Estimates for ideal, clean interfaces

Compound  Theory  Remark  Result
LaScO3 (100) with an Os (0001) overlayer  surrogate r2SCAN+rVV10  this method failed a lab check: a work of adhesion's change between two substrates  reversible work per unit area to separate the interface into two free surfaces 1.7 J/m^2
Ni3N (11-21)/Nb (110)  surrogate r2SCAN+rVV10  -  work per unit area to separate the interface into two free surfaces 4.9 J/m^2
P-62m Pt2Ge(10-10) on Fm-3m HoS(100)  surrogate r2SCAN+rVV10  -  work per unit area to separate the interface into two free surfaces 2.1 J/m^2
ZnSe (110)/K3P (10-10)  surrogate r2SCAN+rVV10  -  work per unit area to separate the interface into two free surfaces 0.4 J/m^2
Be (0001)/Ti5Se4 (110)  surrogate r2SCAN+rVV10  -  work per unit area to separate the interface into two free surfaces 1.2 J/m^2
P63/mcm Hf5Si3(0001) on Im-3m Mo(111)  surrogate r2SCAN+rVV10  -  work per unit area to separate the interface into two free surfaces 5.3 J/m^2
NdPt2 (111)/NaYS2 (10-14)  surrogate r2SCAN+rVV10  this method failed a lab check: work of separation  work per unit area to separate the interface into two free surfaces 1.2 J/m^2
P63/mmc C(0001) on I-42m Cu2ZnGeSe4(101)  surrogate r2SCAN+rVV10  this method failed a lab check: work of separation  work per unit area to separate the interface into two free surfaces 0.2 J/m^2